Learned estimates of DFT results for materials that may not exist:

Cd4SeS3 (Pmn21) | ML-r2SCAN+rVV10 (remark: without LO-TO splitting) | maximum zone-center phonon frequency (no LO-TO splitting) 292 cm⁻¹